# Output of a DFT surrogate for known or invented materials (not calculations)

ML-r²SCAN run on ScLaSrBaO6 [P-1] finished: electron effective mass = 1.26 m0
ML-r²SCAN run on Co2TlNa3O6 [C2/m] finished: electron effective mass = 0.92 m0
ML-r2SCAN+U run on MnZnF5 [P2_1/c] finished: electron effective mass = 4.9 m0
ML-HSE06 with spin-orbit coupling where it matters, over all directions run on ZnSiAsP [I2_12_12_1], carriers: electrons finished: electron effective mass = 0.37 m0
ML-r²SCAN run on Ga2Ca2O5 [Ima2] finished: electron effective mass = 0.37 m0
ML-r2SCAN+rVV10 run on C7H7N5O3 [P-1] finished: electron effective mass = 6.0 m0
ML-r²SCAN run on Ba6PuSe8 [Fm-3m] finished: electron effective mass = 10.0 m0
ML-r2SCAN+rVV10 run on Y3In6Se3Br7F14 [P3m1] finished: electron effective mass = 0.46 m0